# Properties predicted by machine learning for real and hypothetical materials (not simulated directly)

We ran ML-r²SCAN, quasi-harmonic to first order on cubic Al₁₆SiSb₁₅ [I4̄3m] and found that its mean linear thermal expansion coefficient at 300 K from r2SCAN is 4.8 ppm/°C.
We ran ML-DFT-r2SCAN on a neutral Cu vacancy in CaCu2As2 [I4/mmm] (Cu-rich) and found that its E_f is -0.12 eV.
When rhombohedral La₄ZnAl₂ [R3̄m] is calculated with ML-DFT-r2SCAN, the electrical resistivity at 300 K is 143 μΩ·cm.
When a dilute Al solute in Mn [P63/mmc] is calculated with ML-DFT-r2SCAN, the impurity solution energy relative to its pure element is -0.70 eV.
When Al on Zn's site in ZnGa2O4 [Imma] is calculated with ML-r²SCAN with HSE06 band edges (remark: further charges may be stable), the (+/0) charge transition level above the VBM is 3.31 eV.
We ran ML-DFT-r2SCAN on rhombohedral AuCrSe₂ [R3̄m] (remark: without LO-TO splitting) and found that its highest Γ-point phonon frequency is 315 cm-1.
When orthorhombic Mn₂Te₂IrPtSe₂ [Amm2] is calculated with ML-HSE06+D3, the predicted VBM–CBM gap is 0.00 eV.
We ran an ML model of the study of adsorption in HSE06+D4 (starting from r²SCAN's structures) on the (210) face of monoclinic AlV₇Ag₂C₆ [C2] and found that its E_ads(H) from HSE06+D4 is -0.92 eV.
We ran ML-r²SCAN, quasi-harmonic to first order on trigonal Ni₁₂Ge₃P [P3] and found that its mean linear thermal expansion coefficient at 300 K from r2SCAN is 12.5 ppm/°C.
We ran ML-HSE06 with spin–orbit coupling on the InGaAs (18.75% In)/In₀.₂₅Al₀.₂₅Ga₀.₅As₀.₉₃₇₅Sb₀.₀₆₂₅ heterojunction on a (001) InP substrate (remark: this method failed a lab check) and found that its conduction band offset ΔE_c (positive if lower in the first layer) is 0.25 eV.
When cubic Ni₂SiO₄ (nickel(II) orthosilicate) [Fd3̄m] is calculated with ML-r²SCAN+U, the average linear thermal expansivity at T = 300 K is 5.7 ppm/°C.
When tetragonal Ti₃Au₂MgSi₆ [P4/mmm] is calculated with ML-r²SCAN+rVV10, the bulk elastic modulus is 134 GPa.
We ran ML-r²SCAN+rVV10 on the (100) face of orthorhombic Tl₂LiBr₃ [Pnma] (from the bulk band edges) and found that its IP is 5.88 eV.
When Ba migration by the vacancy mechanism in Ba4LaBSb2O5 [Pnma] (charge: 2, path: the easiest) is calculated with ML-HSE06 on a learned potential's paths, the migration barrier E_m is 1.01 eV.
When a-SiZnOx (Si:Zn = 62:38) is calculated with ML-DFT-r2SCAN (remark: a learned potential made the glass), the static relative permittivity is 6.23.
We ran ML-DFT-HSE06 on Sr2ZrCu2SiO9 [I4mm] and found that its predicted VBM–CBM gap is 1.58 eV.
When the (110) face of tetragonal WSbPt [I4/mmm] is calculated with ML-DFT-r2SCAN, the specific surface energy is 0.95 J m-2.
We ran ML-r²SCAN+rVV10 on NbZr₂Te₃ in bilayer form (remark: this method failed a lab check) and found that its reversible work of separation per unit interface area is 0.442 J m-2.
When monoclinic Ba₂BiPaSe₆ [C2/m] is calculated with ML-r²SCAN+rVV10, the ΔH_f is -1.62 eV per atom.
When C24H24IrN6O4 [P-1] is calculated with ML-r²SCAN+rVV10, the predicted VBM–CBM gap is 1.27 eV.
We ran ML-r²SCAN+U on La2ScSbO7 [Imma] (at 300 K) and found that its isotopically pure κ_ph is 3.3 W/(m·K).
When the (100) surface of La6FeBi2 [Fm-3m] is calculated with ML-r²SCAN+rVV10, the electron work function is 2.78 eV.
We ran ML-DFT-r2SCAN on hexagonal ScRh₆SiP₃ [P6̄] and found that its ΔH_f is -0.98 eV per atom.
We ran ML-RPBE on the (101) surface of Hf16Mg3In4IrC8 [P4mm] and found that its H adsorption energy (RPBE) is -0.93 eV.